A fitted model's guesses for materials that may not exist.

According to ML-DFT (r2SCAN), TlAc(SeO₄)₂ [C2/m] has a predicted bandgap of 4.4 eV.